Sr2Pd3CuSb4 (P-4m2) | ML-r2SCAN meta-GGA | bulk elastic modulus 79 GPa